Rough figures, taken from calculations and perturbed at random

periclase (MgO), first-neighbour pair formed by Na at a site normally held by Mg and Na occupying one Mg site / approximate HSE06 / binding energy associated with Na_Mg(0) + Na_Mg(0) → Na_Mg–Na_Mg(0) 1.08 eV
corundum (Al2O3), N substituting for O next to N in place of one O atom / approximate HSE06 (remark: N_O–N_O(+4) may not be converged; the host may rearrange around N_O–N_O(+3); the host may rearrange around N_O–N_O(+4)) / energy of the +4/+3 transition above the valence band top 1.22 eV
Si (Fd-3m), Se_Si + V_Si complex in the +1 charge state, diamond-cubic, unpaired electrons: 1 / approximate r2SCAN (remark: The lowest form's or the saddle's largest moves, in the smaller cell and then in HSE06, add up to over 0.8 Å, so HSE06's value is less sure) / migration enthalpy (in all three dimensions) 1.98 eV
monoclinic HfO2, nearest-neighbour pair of interstitial H and substitutional Ta on the Hf site / approximate HSE06 / association energy for Ta_Hf(0) + H_i(-1) → Ta_Hf–H_i(-1) 0.2 eV
β-Ga2O3, Mg at a site normally held by Ga directly beside substitutional Sn on the Ga site / approximate HSE06 / ε(+1/0) above the valence band maximum -0.09 eV
wurtzite GaN, interstitial F immediately neighbouring substitutional O on the N site / approximate HSE06 (remark: F_i can rearrange into a lower defect) / binding energy with pair and constituents neutral 3.4 eV
monoclinic ZrO2 (P21/c), carbon on the oxygen site paired with scandium in place of one zirconium atom / approximate HSE06 (remark: C_O–Sc_Zr(+3) has rearranged away from the named sites) / +5/+3 transition level relative to the CBM (downward) 1.98 eV
beta-Si3N4 (P63/m), one C atom in place of a host Si atom and a single Ge atom replacing Si side by side / approximate HSE06 (remark: the host may rearrange around C_Si–Ge_Si(-4); some electrons of C_Si–Ge_Si(-4) may be the host's own; C_Si–Ge_Si(-4) may not be converged) / energy released by the reaction C_Si(-2) + Ge_Si(-2) → C_Si–Ge_Si(-4) -0.25 eV
InGaAs2 (P-4m2), N interstitial [0], ordered zinc-blende, unpaired electrons: 1 / approximate r2SCAN (remark: In r2SCAN, at the highest saddle, a mostly filled level lies 0.45 eV above the host's conduction edge, so with that method's gap the defect may not hold this charge there) / kinetic barrier to long-range diffusion (within the (0 0 1) plane) 0.56 eV
zircon, ZrSiO4, nearest-neighbour pair of Y at a site normally held by Zr and a single Y atom replacing Zr / approximate HSE06 / binding energy (positive if they attract) (between neutral defects) 0.59 eV
Y2O3 (Ia-3), W(i) carrying total charge +6, bixbyite / approximate r2SCAN (remark: In r2SCAN a form with the displaced host atom further from the guest, or the host further rearranged, lies up to 0.9 eV below the lowest compact form) / migration enthalpy (in all three dimensions) 2.42 eV
zinc-blende SiGe, fluorine atom at an interstitial site beside a B_Si substitution, an ordered alloy / approximate HSE06 (remark: B_Si–F_i(0) can rearrange into a lower defect; B_Si–F_i can rearrange into a lower defect; B_Si(-1) can rearrange into a lower defect; F_i(+1) can rearrange into a lower defect; F_i can rearrange into a lower defect) / binding energy evaluated at the valence band's top 0.65 eV
α-quartz SiO2 (P3221), single C atom replacing Si as a nearest neighbour of a single C atom replacing Si / approximate HSE06 (remark: the host may rearrange around C_Si–C_Si(-1); the host may rearrange around C_Si–C_Si(-2); some electrons of C_Si–C_Si(-2) may be the host's own) / ε(-1/-2) − E_V 6.83 eV
YOF, Pt_int with charge 0, rhombohedral / approximate r2SCAN / energy barrier for diffusion (excluding formation) (within the (0 0 1) plane) 1.57 eV
4H-SiC, O at a site normally held by C and one O atom in place of a host C atom on neighbouring sites / approximate HSE06 / ε(0/-1) referenced to the valence band edge 2.73 eV
hexagonal La2O3, Sr replacing a La atom / approximate HSE06 / thermodynamic charge transition level (0/-1) from the valence band 0.54 eV
fluorite CaF2, nearest-neighbour pair of the Y-on-Ca substitution and a vacancy left by a missing Ca atom / approximate HSE06 (remark: the host may rearrange around Y_Ca–v_Ca(+1)) / CBM-referenced depth of ε(+1/0) 7.94 eV
hafnon, HfSiO4, F_O substitutional defect immediately neighbouring La substituting for Hf / approximate HSE06 / binding energy, neutral complex from neutral partners 6.19 eV
tetragonal SrTiO3, Mg_Ti substitution next to sodium at a strontium site / approximate HSE06 (remark: sensitive to the host's soft mode; the perfect host can distort, which the reference lacks; the host may rearrange around Mg_Ti–Na_Sr(0); the host may rearrange around Mg_Ti(0)) / neutral complex dissociation energy 0.48 eV
bixbyite In2O3 (Ia-3), Hf_In-Mo_In complex / approximate HSE06 / E_B (neutral) -0.41 eV
2H-WSe2 (P63/mmc), N at a Se site beside Mo substituting for W / approximate HSE06 (remark: at or just beyond a band edge in HSE06) / +1/0 level relative to the VBM 0.3 eV
diamond-cubic Ge (Fd-3m), indium atom occupying a germanium site next to sulfur substituting for germanium / approximate HSE06 (remark: a level of In_Ge–S_Ge(-1) may be missing) / binding energy for E_F pinned at the conduction band's bottom 0.96 eV
zinc-blende InP, Be_In substitutional defect next to the Mg_In substitutional defect / approximate HSE06 / binding energy for all-neutral constituents 0.44 eV
LaAlO3 (R-3c), chlorine migration by the interstitial mechanism, rhombohedral, charge +1 / approximate r2SCAN / energy barrier for diffusion (excluding formation) (in all three dimensions) 1.9 eV